Estimated by a model fitted to DFT

According to ML-predicted r2SCAN+rVV10, cubic AlP(100) deposited on orthorhombic Sr2Si(001) has an interfacial work of separation of 1.62 J/m². According to ML-predicted r2SCAN+rVV10, cubic ScNi2(100) deposited on rhombohedral PdCoO2(0001) has an interfacial work of separation of 4.8 J/m². At the ML-predicted r2SCAN+rVV10 level, orthorhombic YGe(010) deposited on rhombohedral Sb(0001) shows an interfacial work of separation of 1.14 J/m². According to ML-predicted r2SCAN+rVV10, P-3m1 Ni2In3(10-10) on P-3m1 Er2O2Se(0001) (remark: this method failed a lab check: work of separation) has an interfacial work of separation of 0.96 J/m². At the ML-predicted r2SCAN+rVV10 level, C2/m Ca3V2O8(100) on I-42d CaGeN2(100) shows an interfacial work of separation of 1.94 J/m². According to ML-predicted r2SCAN+rVV10, hexagonal CoSn(10-10) deposited on tetragonal CoPt(001) has an interfacial work of separation of 3.99 J/m². At the ML-predicted r2SCAN+rVV10 level, Fm-3m DyH2(111) on Pm-3m SrHg(110) shows an interfacial work of separation of 1.11 J/m². According to ML-predicted r2SCAN+rVV10, hexagonal WS2(0001) deposited on orthorhombic ZnAs(010) has an interfacial work of separation of 0.28 J/m². At the ML-predicted r2SCAN+rVV10 level, Pm-3m VRh3(111) on P6/mmm ScB2(11-20) shows an interfacial work of separation of 4.45 J/m². According to ML-predicted r2SCAN+rVV10, HfSi(210) with a Zr(0001) overlayer (remark: this method has passed no lab check, and failed one on pairs that react) has an interfacial work of separation of 3.78 J/m². According to ML-predicted r2SCAN+rVV10, AlN(10−10) with a Na(110) overlayer (remark: this method failed its lab check) has an interfacial work of separation of 1.01 J/m². According to ML-predicted r2SCAN+rVV10, SrVO3(110) with a Ca(001) overlayer (remark: this method has passed no lab check, and failed one on pairs that react) has an interfacial work of separation of 1.78 J/m². According to ML-predicted r2SCAN+rVV10, cubic HoTl(111) deposited on cubic CeO2(110) (remark: this method failed a lab check: work of separation) has an interfacial work of separation of 2.26 J/m². According to ML-predicted r2SCAN+rVV10, tetragonal ZrAl3(101) deposited on orthorhombic YGe(010) has an interfacial work of separation of 2.22 J/m². At the ML-predicted r2SCAN+rVV10 level, Co(0001) on Al2SiO5(001) (andalusite structure) (remark: this method failed a lab check: a work of adhesion's change between two substrates) shows an interfacial work of separation of 1 J/m². At the ML-predicted r2SCAN+rVV10 level, tetragonal MnIr(110) deposited on cubic Ar(111) (remark: this method failed a lab check: work of separation) shows an interfacial work of separation of 0.24 J/m².